ML estimates (not calculations)

orthorhombic BaY2Te4 in #62; ML-DFT (r2SCAN); average electron effective mass: 0.44 m_0
Cu3PdBr8 in C2/m; ML-r2SCAN+rVV10; average electron effective mass: 5.1 m_0
Fe3GeB3O10 in P21/c; ML-r2SCAN+U; average electron effective mass: 23.8 m_0
orthorhombic SiS(TeS3) in #46; ML-DFT (r2SCAN); average electron effective mass: 1.03 m_0
orthorhombic RbGeF3 in #33; ML-r2SCAN+rVV10; average electron effective mass: 1.65 m_0
orthorhombic BaY2GeN4 in #63; ML-DFT (r2SCAN); average electron effective mass: 0.43 m_0
tetragonal Tl2ZnCdCl6 in #87; ML-r2SCAN+rVV10; average electron effective mass: 0.48 m_0
TiIrSb in F-43m; ML-DFT (r2SCAN); average electron effective mass: 0.80 m_0
ScHSe in P63/mmc; ML-DFT (r2SCAN); average electron effective mass: 0.55 m_0
Nd(BiH2SO3)3·2H2O in P-1; ML-r2SCAN+rVV10; average electron effective mass: 1.34 m_0
RbLuPbS3 in P21/m; ML-r2SCAN+rVV10; average electron effective mass: 0.58 m_0
Rb2TcI2Cl4 in C2/m; ML-r2SCAN+rVV10; average electron effective mass: 6.1 m_0
monoclinic B7H7Cl2NO2P in #3; ML-r2SCAN+rVV10; average electron effective mass: 4.1 m_0
Ag2Cr2GeS6 in C2/m; ML-DFT (r2SCAN); average electron effective mass: 2.15 m_0
trigonal Hf2SnO6 in #164; ML-r2SCAN+rVV10; average electron effective mass: 0.50 m_0
tetragonal FrRb3Se2 in #115; ML-r2SCAN+rVV10; average electron effective mass: 0.31 m_0
triclinic MgTl2Fe3C3O12 in #2; ML-r2SCAN+U; average electron effective mass: 2.13 m_0
monoclinic Cd3IrO2(BO3)2 in #12; ML-DFT (r2SCAN); average electron effective mass: 12.4 m_0
Lu3AlO6 in P21/m; ML-r2SCAN+rVV10; average electron effective mass: 0.52 m_0
rhombohedral Na3MnO3Se in #161; ML-DFT (r2SCAN); average electron effective mass: 8.4 m_0
orthorhombic Mn2Cu6Ni4Mo9O36 in #19; ML-r2SCAN+U; average electron effective mass: 15.2 m_0
KNaInGaBr8 in P-1; ML-r2SCAN+rVV10; average electron effective mass: 0.82 m_0
orthorhombic Sc2(HPO3)3 in #62; ML-DFT (r2SCAN); average electron effective mass: 6.4 m_0
hexagonal Zr3Sc10Ir2O25 in #194; ML-DFT (r2SCAN); average electron effective mass: 6.9 m_0